Machine-learning estimates for real and hypothetical materials (not calculations)

We ran ML-HSE06 on a learned potential's paths on vacancy-mediated O self-diffusion in Ba3MnSnHg2Ge3O12 (No. 160) (ion charge: -2, path: the easiest) and found that its migration barrier is 0.6 eV.